Estimates from a network trained on simulations for materials that may not exist (not simulated directly)

Rb3AuO(100) on cubic TaN(100)
functional: ML-r2SCAN+rVV10
remark: this method failed a lab check
ideal work of separation: 1.05 J/m2

MgSiN2(010)/Ca3BN3(110)
functional: ML-r2SCAN+rVV10 with HSE06 band edges
valence band step from Ca3BN3 to MgSiN2: -1.58 eV

Th4P3 (No. 221)
functional: ML-PBEsol
resistivity ρ at 300 K: 21.6 μΩ cm

K in Ru at 550 K
functional: ML-r²SCAN
Gibbs free energy of grain boundary segregation: -1.74 eV

Mn2CuAlO6 (No. 146)
functional: ML-r2SCAN+U
modulus of rigidity (G): 92 GPa

Mg5ZnSb4 (Pm), (10-1) surface, from the bulk band edges
functional: ML-HSE06
E_vac − E_VBM: 4.29 eV

crystalline Nb3TiN4 in contact with a-HfO2, interfacial oxygen 7 nm⁻²
functional: ML-r²SCAN
remark: a learned potential made the glass; this method failed a lab check
effective work function (EWF): 5.38 eV

Fe(C3H6O)2(VCN)2 (No. 2)
functional: ML-r2SCAN+rVV10
CBM effective mass: 15.3 m_e

CrHf2NpO8 (No. 65)
functional: ML-r²SCAN
remark: without LO-TO splitting
highest phonon wavenumber at q = 0 (without LO–TO splitting): 753 1/cm

ScN(100)/Hg2GeSe4(001)
functional: ML-r2SCAN+rVV10 with HSE06 band edges
valence band step from Hg2GeSe4 to ScN: 0.69 eV

YZr3Zn4 (No. 166)
functional: ML-r²SCAN
plasma energy ħω_p: 2.49 eV

MnRhSi2 (P21), (10-2) surface
functional: ML-r²SCAN
electron work function: 4.71 eV

GaAs1−xSbx (x = 0.75)/In0.5625Al0.4375As0.75Sb0.25 heterojunction, (001) orientation, at the in-plane lattice constant of InP
functional: ML-HSE06 with spin–orbit coupling
remark: this method failed a lab check
conduction band step from GaAs0.25Sb0.75 to In0.5625Al0.4375As0.75Sb0.25: -0.16 eV

Hg3W4S8 (R3m), (0001) surface
functional: ML-r²SCAN
surface energy per unit area: 0.08 J/m2

Pd3Ge (No. 62), Pd and Ge on each other's sites, charge: 0
functional: ML-r²SCAN
antisite pair formation energy (nearby sites): 2.20 eV

melt-quenched amorphous Al0.405Si0.375Ta0.12Y0.1O0.961N0.564
functional: ML-r²SCAN
remark: a learned potential made the glass
estimated electronic gap counting tail states: 2.97 eV